compound  space group  functional  static permittivity
magnesium cadmium sulfide MgCdS2  I-42d  ML-r2SCAN and r2SCAN+rVV10  7.4
LaAlO2(CN2)  P3m1  ML-r²SCAN  11.5
indium gallium oxide InGa3O6  P6_3/mcm  ML-r²SCAN  11.8
CsFe(SeO4)2  P-3m1  ML-r2SCAN+U, with HSE06's ε∞  7.9
Pb6H8MnO4S2  P2_12_12  ML-r2SCAN+rVV10 and HSE06  25.4
SrIr2(SO3)4  P321  ML-r²SCAN  7.4
Cu2CdSiS4  I-4  ML-r²SCAN  9.3
Ba3Ho2O5Cl2  I4/mmm  ML-r²SCAN  22.8